Values estimated by a neural network for possibly hypothetical materials:

compound  space group  system  theory  remark  result
Cd4ZnS5  R3m  (11-20) surface  ML-r²SCAN+rVV10  -  ionization energy 6.27 eV
EuO14P5  P21/c, #14  -  ML-DFT-r2SCAN  -  predicted band gap 0.63 eV
Al7Cl8GaO7Se(010) surface  Pca21, #29  -  ML-r²SCAN+rVV10  -  ionization energy 7.64 eV
Ca2Sn3O8  R-3m  (0001) surface  ML-DFT-r2SCAN  -  ionization energy 4.40 eV
NbTe8Zr3  P21/m, #11  -  ML-r²SCAN+rVV10  -  predicted band gap 0.00 eV
amorphous (SiO2)0.63(Al2O3)0.233(B2O3)0.137  -  -  ML-r²SCAN+rVV10  a learned potential made the glass  Young's modulus 69 GPa
P4/mmm TiAl(101) on R-3m CaCN2(01-12)  -  -  ML-r²SCAN+rVV10 with HSE06 band edges  this method failed a lab check  electron barrier 1.83 eV
Ta4RhSi  P2  -  ML-DFT-r2SCAN  -  plasma energy in r2SCAN 2.30 eV
cubic Al(111) contact to cubic InSb(110)  -  -  ML-r²SCAN+rVV10 with HSE06 band edges  this method failed a lab check  electron barrier -0.20 eV
Zn0.6875Cd0.3125Se/In0.375Al0.625As on InP(001)  -  -  ML-HSE06+SOC  this method failed a lab check  hole barrier from the first layer into the second -0.55 eV
Ga6Hf3Ni5W6(01-13) surface  P-3m1, #164  -  ML-RPBE  -  adsorption energy of NH2 by RPBE -1.14 eV
CaF4O6S2Zr2  P-4m2, #115  Ca–F antisite pair, charge: 0  ML-DFT-r2SCAN  -  energy to exchange two nearby atoms 4.41 eV
MgBeSiB5  Cmce  -  ML-DFT-r2SCAN  -  energy of formation -0.06 eV/atom
BaCCd3N4  Cm, #8  -  ML-r²SCANh  -  electronic permittivity 5.47
amorphous Ti0.88Hf0.12O1.455N0.364  -  -  ML-r²SCAN+rVV10  a learned potential made the glass  formation energy -2.98 eV/atom
PoS4Sn5  I4mm, #107  -  ML-r²SCAN+rVV10  -  energy of formation -0.35 eV/atom
F8MgY2  C2/m, #12  -  ML-DFT-r2SCAN  -  mean electron mass 0.76 m_e
LiMgMn2Te4  I-4  neutral Te vacancy, Te-rich  ML-r²SCAN+rVV10  -  defect formation energy 2.16 eV
AlGe2Si2As  P3m1  (11-20) surface  ML-DFT-r2SCAN  -  ionization energy 5.05 eV
AlBa2NdO5  P21, #4  -  ML-DFT-HSE06  -  electronic permittivity 3.51
Ti2Ga3 on GaAs(001)  -  -  ML-r²SCAN with HSE06 band edges  this method failed a lab check  electron barrier 0.55 eV
amorphous Ge56Pb38Nb6 oxide  -  -  ML-r²SCAN+rVV10  a learned potential made the glass  Young's modulus 41.9 GPa
AgLaO4Ti(001) surface  P4/nmm, #129  from the bulk band edges  ML-DFT-HSE06  -  ionization energy 6.46 eV
amorphous Ge44Te56  -  -  ML-r²SCAN+D3  a learned potential made the glass  predicted gap without tail states 0.93 eV